Machine-learning estimates, not calculations

1. bixbyite indium oxide (Ia$\bar{3}$), (S$_{\mathrm{O}}$ + Hf$_{\mathrm{In}}$) complex: ML-estimated HSE binding energy (positive if they attract) (Fermi level at mid-gap) -0.75 eV
2. 4H-SiC (P63mc), Be on C's site next to Ga on Si's site: estimated HSE (remark: shallow levels aren't counted) transition level above valence band (+1/0) 0.41 eV
3. alpha-quartz silica, (Sr$_{\mathrm{Si}}$ + B$_{\mathrm{Si}}$) complex: estimated HSE binding energy (positive if they attract) (between neutral defects) 2.49 eV
4. alpha-alumina, (Zn$_{\mathrm{Al}}$ + B$_{\mathrm{Al}}$) complex: surrogate HSE binding energy (positive if they attract) (Fermi level at the conduction band's bottom) -0.38 eV
5. monoclinic HfO2 (P21/c), N on O's site next to a vacancy of Hf: ML-predicted HSE (remark: shallow levels aren't counted) transition level above valence band (-2/-3) 3.12 eV
6. wurtzite gallium nitride, (F$_{\mathrm{N}}$ + As$_{\mathrm{N}}$) complex: ML-estimated HSE binding energy (positive if they attract) (between neutral defects) 0.84 eV
7. anatase titanium dioxide (I4$_1$/amd), (S$_{\mathrm{O}}$ + B$_{\mathrm{Ti}}$) complex: surrogate HSE binding energy (positive if they attract) (B_Ti(-1) + S_O(0) → B_Ti–S_O(-1)) 1.18 eV
8. diamond cubic silicon (Fd$\bar{3}$m), (Si$_{\mathrm{i}}$ + K$_{\mathrm{Si}}$) complex: ML-predicted HSE (remark: shallow levels aren't counted) transition level above valence band (0/-1) 0.97 eV